Estimates for ideal, clean interfaces

With estimated r2SCAN+rVV10, we obtain for a Sr (001) coating on LaOBr (001) (remark: this method failed a lab check: a work of adhesion's change between two substrates) an ideal work of separation of 0.4 J m⁻².
With estimated r2SCAN+rVV10, we obtain for P42/mnm MgF2(110) on P-4m2 InGaSb2(112) [zincblende (110)] an ideal work of separation of 0.5 J m⁻².
Calculations on Co2FeAl (111) on top of RbDyO2 (0001) with estimated r2SCAN+rVV10 (remark: this method failed a lab check: work of separation) yield an ideal work of separation of 0.4 J m⁻².
With estimated r2SCAN+rVV10, we obtain for a CoAl (110) coating on Ni2Si (100) (remark: this method has passed no lab check, and failed one on pairs that react) an ideal work of separation of 3.8 J m⁻².
Calculations on P4/mbm Hf3Ge2(110) on Fm-3m NaBr(110) with estimated r2SCAN+rVV10 (remark: this method failed a lab check: work of separation) yield an ideal work of separation of 0.7 J m⁻².
With estimated r2SCAN+rVV10, we obtain for Pbcm CaNb2O4(100) on I-42d CdSnP2(100) an ideal work of separation of 1.2 J m⁻².
With estimated r2SCAN+rVV10, we obtain for R-3c Ga2O3(0001) on P21/c XeF3(10-1) an ideal work of separation of 0.6 J m⁻².
With estimated r2SCAN+rVV10, we obtain for Sc5Si3 (10-10) on top of PtSe2 (0001) an ideal work of separation of 1.9 J m⁻².
Calculations on HfH2 (101) on top of ZnGeP2 (100) with estimated r2SCAN+rVV10 (remark: this method failed a lab check: work of separation) yield an ideal work of separation of 1.7 J m⁻².
With estimated r2SCAN+rVV10, we obtain for trigonal Si3N4 (10-10) on top of ZrOS (100) an ideal work of separation of 2.4 J m⁻².
With estimated r2SCAN+rVV10, we obtain for R3c Ag3AsSe3(11-20) on Pnma GaO2H(100) an ideal work of separation of 0.3 J m⁻².
Calculations on SrS (100) on top of FeSi (100) with estimated r2SCAN+rVV10 yield an ideal work of separation of 1.7 J m⁻².
Calculations on La2BiO2 (101) on top of SmSI (0001) with estimated r2SCAN+rVV10 (remark: this method failed a lab check: work of separation) yield an ideal work of separation of 0.6 J m⁻².
Calculations on F-43m ThNiSn(110) on C2/c SrAl4O7(001) with estimated r2SCAN+rVV10 yield an ideal work of separation of 1.9 J m⁻².
With estimated r2SCAN+rVV10, we obtain for Ti6O (10-10) on top of TmTl (111) an ideal work of separation of 3 J m⁻².
With estimated r2SCAN+rVV10, we obtain for BaNb7O9 (001) on top of Li2PdO2 (011) (remark: this method failed a lab check: work of separation) an ideal work of separation of 1.1 J m⁻².
With estimated r2SCAN+rVV10, we obtain for LuMg (110) on top of YSe (100) an ideal work of separation of 1.2 J m⁻².
With estimated r2SCAN+rVV10, we obtain for Tl(0001) on MgWO4(−111) (wolframite structure) (remark: this method failed a lab check: a work of adhesion's change between two substrates) an ideal work of separation of 0.4 J m⁻².
Calculations on Pd4Se (001) on top of Sb (0001) with estimated r2SCAN+rVV10 yield an ideal work of separation of 2.2 J m⁻².
With estimated r2SCAN+rVV10, we obtain for P63/mmc Ta3AlC2(0001) on Cmcm HfSi2(010) an ideal work of separation of 5.2 J m⁻².
With estimated r2SCAN+rVV10, we obtain for Cu15Si4 (110) on top of V3Si (110) an ideal work of separation of 4.7 J m⁻².
Calculations on Fm-3m Cu(100) on Pm-3m KMgF3(110) with estimated r2SCAN+rVV10 (remark: this method failed a lab check: work of separation) yield an ideal work of separation of 0.5 J m⁻².
With estimated r2SCAN+rVV10, we obtain for Fm-3m Pb(111) on Pnma TiSi(110) an ideal work of separation of 1.5 J m⁻².
Calculations on I4/mcm Ta2Ni(110) on Fm-3m PaAs(100) with estimated r2SCAN+rVV10 yield an ideal work of separation of 3.7 J m⁻².
With estimated r2SCAN+rVV10, we obtain for Pb(111) on C(110) (diamond structure) (remark: this method failed its lab check) an ideal work of separation of 2.1 J m⁻².
With estimated r2SCAN+rVV10, we obtain for ZrTe3 (001) on top of RbTbS2 (10-14) (remark: this method failed a lab check: work of separation) an ideal work of separation of 0.3 J m⁻².
Calculations on Cmcm ZrSi2(021) on P6/mmm YB2(11-20) with estimated r2SCAN+rVV10 yield an ideal work of separation of 2.7 J m⁻².
With estimated r2SCAN+rVV10, we obtain for a CuZn (110) coating on baddeleyite-structured ZrO2 (001) (remark: this method failed a lab check: a work of adhesion's change between two substrates) an ideal work of separation of 0.9 J m⁻².
Calculations on a Li (110) coating on AlF3 (10−10) with estimated r2SCAN+rVV10 (remark: this method failed a lab check: a work of adhesion's change between two substrates) yield an ideal work of separation of 1.5 J m⁻².
Calculations on a Rh (111) coating on Ta2O5 (111) with estimated r2SCAN+rVV10 (remark: this method failed a lab check: a work of adhesion's change between two substrates) yield an ideal work of separation of 1.3 J m⁻².
Calculations on HfSiO4 (110) on top of K2PtS2 (011) with estimated r2SCAN+rVV10 yield an ideal work of separation of 0.4 J m⁻².
With estimated r2SCAN+rVV10, we obtain for Hf5Si3 (10-10) on top of LaScO3 (100) (remark: this method failed a lab check: work of separation) an ideal work of separation of 2.4 J m⁻².